# Neural-network predictions for known or invented materials (not first-principles results)

Ca-terminated orthorhombic perovskite-type CaZrO₃(010)–Ni(111) interface by ML-r²SCAN+rVV10 with HSE06 band edges -> electron Schottky barrier 2.15 eV
rhombohedral trifluoride-type AlF₃(10−10)–Cu(001) interface by ML-r²SCAN+rVV10 with HSE06 band edges -> electron Schottky barrier 2.31 eV
antifluorite-type Li₂O(111)–Re(0001) interface by ML-r²SCAN+rVV10 with HSE06 band edges -> electron Schottky barrier 5.10 eV
Al(001) on K-ended KMgF3(001) (cubic perovskite structure) by ML-r²SCAN+rVV10 with HSE06 band edges -> electron Schottky barrier 4.42 eV
orthorhombic perovskite-type LaGaO₃(100)–Zn(0001) interface by ML-r²SCAN+rVV10 with HSE06 band edges -> electron Schottky barrier 1.66 eV
Cu3Au(111) on SiO2(111) (α-cristobalite structure) by ML-r²SCAN+rVV10 with HSE06 band edges -> electron Schottky barrier 4.91 eV
Hf-terminated orthorhombic perovskite-type SrHfO₃(010)–Al₃Sc(111) interface by ML-r²SCAN+rVV10 with HSE06 band edges -> electron Schottky barrier 1.88 eV
TiO2-terminated cubic perovskite-type SrTiO₃(001)–CuAu(101) interface by ML-r²SCAN+rVV10 with HSE06 band edges -> electron Schottky barrier 0.42 eV
spinel-type MgAl₂O₄(001)–Pt₃Sn(111) interface by ML-r²SCAN+rVV10 with HSE06 band edges -> electron Schottky barrier 3.86 eV
rock salt-type LiCl(110)–Ag(001) interface by ML-r²SCAN+rVV10 with HSE06 band edges -> electron Schottky barrier 3.73 eV
HfO₂(210) (polar orthorhombic hafnia type)–CuPd(110) interface by ML-r²SCAN+rVV10 with HSE06 band edges -> electron Schottky barrier 3.07 eV
X2 oxyorthosilicate-type Y₂SiO₅(001)–TiAl(101) interface by ML-r²SCAN+rVV10 with HSE06 band edges -> electron Schottky barrier 2.40 eV
Rh(001) on SiC(11−20) (4H structure) by ML-r²SCAN+rVV10 with HSE06 band edges -> electron Schottky barrier 1.79 eV
Ga(010) on GeO2(0001) (quartz structure) by ML-r²SCAN+rVV10 with HSE06 band edges -> electron Schottky barrier 0.55 eV
Ga(010) on PbWO4(101) (scheelite structure) by ML-r²SCAN+rVV10 with HSE06 band edges -> electron Schottky barrier 1.80 eV
rock salt-type NaCl(110)–Tl(0001) interface by ML-r²SCAN+rVV10 with HSE06 band edges -> electron Schottky barrier 2.44 eV
zabuyelite-type Li₂CO₃(001)–Cu(001) interface by ML-r²SCAN+rVV10 with HSE06 band edges -> electron Schottky barrier 3.72 eV
orthorhombic perovskite-type LaGaO₃(120)–Mo(110) interface by ML-r²SCAN+rVV10 with HSE06 band edges -> electron Schottky barrier 1.95 eV
HfO₂(210) (polar orthorhombic hafnia type)–Cd(0001) interface by ML-r²SCAN+rVV10 with HSE06 band edges -> electron Schottky barrier 2.34 eV
Nb(110) on GeO2(100) (rutile structure) by ML-r²SCAN+rVV10 with HSE06 band edges -> electron Schottky barrier 0.13 eV
rock salt-type BaO(110)–Cd(0001) interface by ML-r²SCAN+rVV10 with HSE06 band edges -> electron Schottky barrier 0.68 eV
Ga₂O₃(100) (β-gallia type)–Ta(110) interface by ML-r²SCAN+rVV10 with HSE06 band edges -> electron Schottky barrier 0.18 eV
NiAl(110) on WO3(−101) (monoclinic tungsten trioxide structure) by ML-r²SCAN+rVV10 with HSE06 band edges -> electron Schottky barrier -0.09 eV
β-YF3-type YF₃(001)–Tl(0001) interface by ML-r²SCAN+rVV10 with HSE06 band edges -> electron Schottky barrier 3.84 eV
TiO2-terminated cubic perovskite-type BaTiO₃(001)–Tl(0001) interface by ML-r²SCAN+rVV10 with HSE06 band edges -> electron Schottky barrier -0.03 eV
GeO₂(110) (rutile type)–Na(110) interface by ML-r²SCAN+rVV10 with HSE06 band edges -> electron Schottky barrier 0.19 eV
scheelite-type LiYF₄(101)–Pb(001) interface by ML-r²SCAN+rVV10 with HSE06 band edges -> electron Schottky barrier 3.87 eV
TiO2-terminated cubic perovskite-type SrTiO₃(001)–CoAl(110) interface by ML-r²SCAN+rVV10 with HSE06 band edges -> electron Schottky barrier 0.25 eV
fluorite-type CeO₂(110)–Cu₃Au(111) interface by ML-r²SCAN+rVV10 with HSE06 band edges -> electron Schottky barrier 0.99 eV
molybdite-type MoO₃(100)–V(110) interface by ML-r²SCAN+rVV10 with HSE06 band edges -> electron Schottky barrier 0.35 eV
β-YF3-type YF₃(010)–Na(110) interface by ML-r²SCAN+rVV10 with HSE06 band edges -> electron Schottky barrier 2.13 eV
fluorite-type ThO₂(110)–Pd(111) interface by ML-r²SCAN+rVV10 with HSE06 band edges -> electron Schottky barrier 3.83 eV